Learned estimates of DFT results for materials that may not exist

When Cs₃Ga₂BTe₂S₄ (P-1, triclinic) is calculated with ML-r2SCAN+rVV10, the shear modulus is 6.1 GPa. When V₆IrSi (I-42m, tetragonal) is calculated with ML-DFT (r2SCAN), the shear modulus is 110 GPa. We ran ML-r2SCAN+rVV10 on LaYI₂O₂ (P4/nmm, tetragonal) and found that its shear modulus is 22.8 GPa. We ran ML-DFT (r2SCAN) on VNiAs (P4132) and found that its shear modulus is 78 GPa. When UAu₄ (I4/m, tetragonal) is calculated with ML-DFT (r2SCAN), the shear modulus is 26.0 GPa. We ran ML-DFT (r2SCAN) on CaRu₂GaC (Cmcm, orthorhombic) and found that its shear modulus is 50 GPa. When Hf₃Cu₂In₃ (P-4m2, tetragonal) is calculated with ML-DFT (r2SCAN), the shear modulus is 54 GPa. When C₃₀H₃₄N₈O₈ (P-3, trigonal) is calculated with ML-r2SCAN+rVV10, the shear modulus is 6.5 GPa.